All results below come from a machine-learned surrogate that estimates what the named method would give; none is a calculation or measurement. Some random noise has been added.

Within the ML-predicted r2SCAN approximation, the best-site segregation energy (interface minus semiconductor interior) for a substitutional C atom at an interface site in the amorphous Y2O3/Si(001) stack (remark: an idealized interface; a learned potential made the glass) takes the value -0.83 eV.
The table lists the ML-predicted r2SCAN energy of segregation (dopant at the optimal interface site minus dopant in the semiconductor) for the amorphous Nb2O5/Si(001) heterointerface hosting Hf at an interstitial site (remark: an idealized interface; a learned potential made the glass) as -4.22 eV.
Here the interface segregation energy (referenced to the dopant inside the semiconductor, negative if the best interface site attracts it) for interstitial Mn placed at the GdSi (FeB type)-on-Ge(001) interface (remark: an idealized interface) is given by ML-predicted r2SCAN as -3.7 eV.
The minimum segregation energy (interface minus semiconductor interior, at the most favourable site) that ML-predicted r2SCAN assigns to the Er (hcp)/Si(111) interface with the Sc_i defect (remark: an idealized interface) is -1.14 eV.
For a system consisting of the As_Si substitutional defect located at the Si(110)/Ag boundary (remark: an idealized interface), the ML-predicted r2SCAN segregation energy (negative when the best interface site is more stable than a site inside the semiconductor) is -1.1 eV.
With ML-predicted r2SCAN, the segregation energy (negative when the best interface site is more stable than a site inside the semiconductor) for interstitial B at the SiGe(001) face beneath a layer of Lu (hcp) (remark: an idealized interface) is -3.4 eV.
Method: ML-predicted r2SCAN; property: best-site segregation energy (interface minus semiconductor interior); structure: a substitutional Ga atom at the interface of CuAl on Si(001) (remark: an idealized interface); value: -0.96 eV.
